Rough figures, taken from calculations and perturbed at random

Within approximate r2SCAN, the 0 state of Co(i) in Cu2O (cuprite, unpaired electrons: 3) (remark: The search reached its limit of time before it had tried every likely hop, so a lower path is likelier than usual; Not every hop of the path was converged in the final supercell) is found to have a migration barrier (in all three dimensions) of 0.84 eV.
Within approximate HSE06, the nearest-neighbour configuration of W at a site normally held by Hf and a single O interstitial in baddeleyite-type HfO2 (remark: W_Hf–O_i(+2) is lower with its parts further apart) is found to have a charge transition level (+3/+2) below the conduction band minimum of 5.32 eV.